However they are worded, all statements below give machine-learned estimates of the named method's results, not calculations or measurements. Some random noise has been added.

For an extra N atom between lattice sites at the interface of amorphous CaO on Si(001) (remark: an idealized interface; a learned potential made the glass), the dopant segregation energy (best interface site relative to the semiconductor interior, negative if the interface is preferred) at the estimated r2SCAN level of theory is -1.5 eV.
The table lists the estimated r2SCAN bulk-to-interface segregation energy for an extra Na atom between lattice sites located at the Si(111)/Ga (α-gallium) boundary (remark: an idealized interface) as -2.4 eV.
Here the interfacial segregation energy (energy at the preferred interface site, taking the semiconductor interior as zero) for substitutional Zn on the Si site at the Si(110) face beneath a layer of VN (remark: an idealized interface) is given by estimated r2SCAN as -1.76 eV.
Within the estimated r2SCAN approximation, the bulk-to-interface transfer energy (dopant energy at the best interface site minus that in the semiconductor) for the Al-on-Si substitution at the SiGe(001) face beneath a layer of amorphous Al0.9Mg0.1O1.45 (remark: an idealized interface; a learned potential made the glass) takes the value -0.79 eV.
We consider interstitial Ru at the plane of contact between amorphous Sc0.8Y0.2O1.5 and Si(001) (remark: an idealized interface; a learned potential made the glass), for which the estimated r2SCAN segregation energy (negative when the best interface site is more stable than a site inside the semiconductor) is about -0.02 eV.
Our estimated r2SCAN estimate of the interfacial segregation energy for the Mn_i defect where amorphous B0.9Hf0.1O1.55 meets Si(001) (remark: an idealized interface; a learned potential made the glass) is 0.36 eV.
For the YGe/Si(110) interface with Ti at an interstitial site (remark: an idealized interface), estimated r2SCAN gives the best-site segregation energy (interface minus semiconductor interior) as -1.6 eV.
For the segregation energy (energy change on moving the dopant from inside the semiconductor to its most stable interface site) of the AuCu3 (relaxed from COD 9013496)/Si(001) interface with substitutional In (remark: an idealized interface), estimated r2SCAN yields -1.0 eV.
In the case of the Au_i defect at the SiGe(001) face beneath a layer of Mo (bcc) (remark: an idealized interface), the segregation energy (negative when the best interface site is more stable than a site inside the semiconductor) from estimated r2SCAN is about -2.74 eV.
